Surrogate-model predictions

I(Si) diffusing via V(Si) in CoSi2 (fluorite-type) was studied in ML-predicted r2SCAN, where its migration barrier equals 2.05 eV.
Within surrogate r2SCAN, In atom at an interstitial site in the +1 charge state in HfO2 (monoclinic) is found to have a kinetic barrier to long-range diffusion of 2.18 eV.
Diffusing N interstitials in the +3 charge state in CaF2 (Fm-3m) (fluorite-type) was studied in ML-estimated r2SCAN, where its migration barrier equals 1.03 eV.
Within surrogate r2SCAN, Cl atom at an interstitial site carrying total charge +1 in rock-salt MgO is found to have a rate-limiting migration barrier of 1.62 eV.
Within estimated r2SCAN, Se on the P site paired with a P vacancy, q = -2 in GaP (F-43m) (zinc-blende) is found to have a migration energy of 3.12 eV.
Within ML-r2SCAN, Y in interstitial configuration carrying total charge +3 in SiC (4H) is found to have a rate-limiting migration barrier of 2.7 eV.
Interstitially diffusing As [0] in WS2 (bulk 2H) was studied in ML-r2SCAN, where its migration energy equals 0.83 eV.
Within ML-estimated HSE06, W in interstitial configuration, q = +3 in tetragonal SrTiO3 is found to have a migration barrier of 2.35 eV.